Rough figures, taken from calculations and perturbed at random

formula, space group, system, theory, association energy (positive means attraction) for (C_{Al}–Ga_{Al})³⁺ from C_{Al}³⁺ + Ga_{Al}⁰ [eV]
alpha-Al2O3, R-3c, C_{Al}–Ga_{Al} complex, approximate HSE06, 0.29